Predictions of a model fitted to DFT for real and hypothetical materials:

ML-r2SCAN+rVV10 run on amorphous Ni53Si18Y17Ti12 oxide (remark: a learned potential made the glass) finished: density (d) = 4.6 g cm⁻³
ML-r2SCAN+rVV10 run on amorphous Hf79Ti14Si7 oxynitride with 29% N (remark: a learned potential made the glass) finished: density (d) = 8.7 g cm⁻³
ML-r2SCAN+rVV10 run on glassy Hf0.64Sr0.3Sc0.06O1.67 (remark: a learned potential made the glass) finished: density (d) = 7.5 g cm⁻³
ML-r2SCAN+rVV10 run on amorphous B89Ni11 oxide (remark: a learned potential made the glass) finished: density (d) = 2.1 g cm⁻³
ML-r2SCAN+rVV10 run on glassy boron germanium oxynitride (Ge/(B+Ge) = 0.47, N/(N+O) = 0.5) (remark: a learned potential made the glass) finished: density (d) = 3.2 g cm⁻³
ML-r2SCAN+rVV10 run on glassy phosphorus oxynitride (N/(N+O) = 0.37) (remark: a learned potential made the glass) finished: density (d) = 2.7 g cm⁻³
ML-r²SCAN run on a-Co0.51Ni0.18B0.31 (remark: a learned potential made the glass) finished: density (d) = 8.0 g cm⁻³
ML-r2SCAN+rVV10 run on amorphous Hf51La41Pb4Te4 oxide (remark: a learned potential made the glass) finished: density (d) = 7.8 g cm⁻³